# Neural-network predictions for real and hypothetical materials (not simulated directly)

Formula & Symmetry & Theory & Inverse volume compressibility [GPa] \\
\hline
orthorhombic Hf$_2$ZnInFe$_6$Sn$_4$ & Immm & ML-r²SCAN & 107 \\